Formula  Theory  Remark  Unrelaxed work of separation [J/m²]
Sr3Si/a-Al2O3  ML-DFT-r2SCAN  a learned potential made the glass  2.48
crystalline CrAlN2/a-ZrO2  ML-DFT-r2SCAN  a learned potential made the glass  2.64
Be3Pt/a-Al2O3  ML-DFT-r2SCAN  a learned potential made the glass  2.92
crystalline Nb3Ru/a-HfO2, with 2 O/nm² at the interface  ML-DFT-r2SCAN  a learned potential made the glass  3.22
WMo/a-ZrO2  ML-DFT-r2SCAN  a learned potential made the glass  2.96
Hf3Tl/a-Al2O3  ML-DFT-r2SCAN  a learned potential made the glass  1.95
crystalline Re3Zn/a-Al2O3  ML-DFT-r2SCAN  a learned potential made the glass  1.61
crystalline Hf3WC4 on amorphous HfSiO4 with 7 O/nm² between them  ML-DFT-r2SCAN  a learned potential made the glass  1.63